Bi2HgRb2Cs2 (#166); ML-r2SCAN shifted to the HSE06 gap + spin-orbit coupling; refractive index at 589 nm (E ⊥ c): 2.58
Na2MgSi3O8 (P21); ML-r2SCAN; polaron effective mass m*_p (electron): 0.92 m0
Tm2Se2S (#136); ML-r2SCAN+rVV10; energy separation to the next conduction band: 0.28 eV
PtAg5Mg7 (#44); ML-r2SCAN; reflectance at 650 nm: 81.7 %